Surrogate-model predictions

1. cubic Sc2O3 (space group Ia-3), B on Sc's site next to Se on O's site: estimated HSE06 (remark: shallow levels aren't counted) transition level ε(+2/0) measured down from the CBM 3.78 eV